Properties predicted by machine learning for known or invented materials.

At the ML-r²SCAN level, monoclinic AgHfLaS4 in No. 5 shows an electronic dielectric constant of 7.58.

According to ML-r²SCAN, Sb19As12Ge7Te62 glass (remark: a learned potential made the glass) has a static dielectric constant of 36.4.

According to ML-r2SCAN+rVV10, 1L GeSe supported on Pd(100) has an unrelaxed W_sep of 2.93 J m⁻².

According to ML-r2SCAN+rVV10, triclinic Bi3Pd5 in No. 2 has an estimated energy band gap of 0.00 eV.

According to ML-r²SCAN, Cu alloyed with Tl (T = 400 K) has a grain boundary segregation free energy of -0.77 eV.

According to ML-HSE06, monoclinic Fe3NaO12P3 in No. 15 has an electronic dielectric constant of 3.54.

According to ML-r²SCAN, Zr2NbY in P4/mmm has a plasma energy of 4.32 eV.

According to ML-r2SCAN+rVV10, Cr(110) on Ni2Si(210) (Co2Si structure) (remark: this method failed a lab check) has a work of separation (WoS) of 4.24 J m⁻².

According to ML-r²SCAN, tetragonal As2FeGdO2Zn2 in No. 99 has a hole effective mass mh* of 0.47 m0.

According to ML-r²SCAN, the (001) facet of orthorhombic Bi8HfO32Tl7 in No. 62 has a specific surface energy of 0.85 J m⁻².

At the ML-r2SCAN+rVV10 level, rhombohedral P3SnSr8Te4 in No. 166 shows a ΔHf of -1.60 eV atom⁻¹.

According to ML-r2SCAN+rVV10, the In_Se–Se_In double antisite in rhombohedral In3Se4 in No. 166 (charge: 0) has a formation energy of a close antisite pair of 2.74 eV.

According to ML-r²SCAN, Tb2O(SO3)2 in P2221 (at 300 K) has a κ_lat without phonon-isotope scattering of 2.08 W/m·K.

According to ML-r²SCAN, a neutral missing Ag atom in rhombohedral Ag9In2Sc in No. 166 (Ag-rich) has a defect formation enthalpy ΔHf of 0.39 eV.

At the ML-r2SCAN+rVV10 level, the (010) facet of monoclinic Li2GeS3 (lithium metathiogermanate) in No. 9 (from the bulk band edges) shows an ionization potential (IP) of 6.37 eV.

At the ML-r²SCAN level, NbPtSi on AlP(110) shows an areal energy density of the interface of 1.28 J m⁻².

At the ML-r²SCAN level, a-SiO2/a-HfO2 (oxide layer: 75% Mo + 25% Be) (remark: a learned potential made the glass; this method failed a lab check; the HfO2 is largely crystalline) shows a gate threshold voltage shift of -0.121 V.

At the ML-r2SCAN+rVV10 level, polar orthorhombic hafnia-structured ZrO2(210) covered by Al(001) (remark: this method failed a lab check) shows a work of separation (WoS) of 1.17 J m⁻².

At the ML-HSE06 level, KGaSeS in Cc shows an estimated energy band gap of 3.43 eV.

At the ML-r2SCAN with HSE06's shift level, As22Te5Se73 glass (remark: a learned potential made the glass; this method failed a lab check) shows an estimated Eg (Tauc) of 1.40 eV.

At the ML-r2SCAN+rVV10 with HSE06 band edges level, a Ga interstitial in rhombohedral As11Ga9Mg3 in No. 160 (remark: further charges may be stable) shows a (+1/0) CTL above the VBM of 1.14 eV.

At the ML-r²SCAN level, a-SiO2/a-HfO2 (oxide layer: 50% Ba + 50% La) (remark: a learned potential made the glass; this method failed a lab check; the HfO2 is largely crystalline) shows a gate threshold voltage shift of -1.063 V.

According to an ML model of a dielectric-dependent hybrid + SOC, the SrHfO3/LaScO3 interface, coherently strained to (001)-oriented LaAl0.25Sc0.75O3 (remark: this method failed a lab check) has a barrier height for holes going from the first layer to the second layer of -0.53 eV.

At the ML-r²SCAN level, orthorhombic CrNi48Sn15 in No. 42 shows an estimated energy band gap of 0.00 eV.

At the ML-r2SCAN+rVV10 level, Zr30S37Te33 glass (remark: a learned potential made the glass) shows a density of 4.81 g/cm^3.

At the ML-r2SCAN with HSE06 band edges level, Hf on Y's site in Y3IrO6 in R-3 (in the growth that favours it most) (remark: further charges may be stable) shows a formation energy for EF in the middle of the band gap of 2.05 eV.

At the ML-r²SCAN level, tetragonal BaMg4Pt3Sr3Zr3 in No. 87 shows a bulk modulus B0 of 41.1 GPa.

At the ML-r²SCAN level, the (102) facet of tetragonal Cu3S4Sb in No. 121 shows a workfunction of 5.36 eV.

According to ML-HSE06 + SOC, Hg0.625Zn0.375Se0.0625Te0.9375/In0.4375Al0.0625Ga0.5As on GaSb(001) (remark: this method failed a lab check) has a barrier height for electrons going from the first layer to the second layer of -0.24 eV.

At the ML-r2SCAN+rVV10 level, YCuNiS4 in P1 shows a G-modulus of 31.3 GPa.

At the ML-r2SCAN+rVV10 level, the SiC(111)B (F-43m)/CdO(100) (Fm-3m) interface (remark: this method failed a lab check) shows a work of interfacial separation of 2.53 J m⁻².

According to ML-r²SCAN, rhombohedral Ge2O6RhSr2 in No. 166 has a ΔHf of -2.03 eV atom⁻¹.